These calculated values have been blurred a little, so none is exact

compound  space group  case  theory  remark  result
silicon  -  Pt occupying one Si site directly beside the Si_i defect  approximate HSE06  Pt_Si–Si_i(+1) has rearranged away from the named sites; Pt_Si–Si_i(0) has rearranged away from the named sites  ε(+1/0) above the valence band maximum -0.09 eV
monoclinic ZrO2  P21/c  nearest-neighbour configuration of the Nb-on-Zr substitution and N occupying one O site  approximate HSE06  N_O–Nb_Zr(+5) may not be converged  +5/+3 thermodynamic level (from VBM) 1.34 eV
rhombohedral LaAlO3  -  vacant Al site as a nearest neighbour of a vacancy on the O sublattice  approximate HSE06  -  -2/-3 charge-state transition energy above the VBM 4.8 eV
monoclinic HfO2  P21/c  Si at a Hf site  approximate HSE06  -  position of the 0/-1 level above the VBM 4.81 eV
h-BN  -  C replacing a B atom paired with a C_B substitution  approximate HSE06  -  thermodynamic charge transition level (0/-1) from the valence band 5.65 eV
beta-Si3N4  P63/m  C on the Si sublattice immediately neighbouring the Ti_Si substitutional defect  approximate HSE06  -  thermodynamic charge transition level (0/-1) from the valence band 2.99 eV
cubic Sc2O3  Ia-3  vacancy on the O site next to a vacancy on the Sc site  approximate HSE06  -  transition level above valence band (-1/-2) 4.37 eV
wurtzite AlN  -  O substituting for N paired with O at a N site  approximate HSE06  -  transition level above valence band (+2/0) 4.01 eV
hexagonal La2O3  -  V_O vacancy next to a H_i interstitial  approximate HSE06  -  E(-2/-3) − E_VBM 5.39 eV
wurtzite GaN  P63mc  substitutional In on the Ga site adjacent to substitutional C on the Ga site  approximate HSE06  -  +1/0 level, VBM-referenced 3.2 eV
beta-Ga2O3  C2/m  C at a site normally held by O and Be substituting for Ga on neighbouring sites  approximate HSE06  -  ε(+3/+1) − E_V 3.42 eV
α-Al2O3  -  La on Al's site next to Y on Al's site  approximate HSE06  -  ε(0/-1) referenced to the valence band edge 7.87 eV
α-quartz SiO2  -  N substituting for O beside B replacing a Si atom  approximate HSE06  -  ε(-1/-2) referenced to the valence band edge 6.4 eV
zinc-blende InP  F-43m  Se on P's site next to Sn on In's site  approximate HSE06  -  +1/0 thermodynamic level (from VBM) 1.61 eV
Hf0.5Zr0.5O2 in hafnia's polar orthorhombic form, with Hf and Zr in alternate (001) planes  -  C on the O sublattice and one H atom in an interstitial position side by side  approximate HSE06  -  transition level above valence band (+5/+3) 2.34 eV
bixbyite Y2O3  -  Al on Y's site next to a vacancy of O  approximate HSE06  -  ε(+1/0) above the valence band maximum 4.22 eV
InGaZnO4  P2/m  nearest-neighbor pair of a vacancy on the Zn site and Sn substituting for In, an ordered alloy  approximate HSE06  the host may rearrange around Sn_In–v_Zn(+1); Sn_In–v_Zn can rearrange into a lower defect  transition level for +1/-1 relative to the VBM 0.92 eV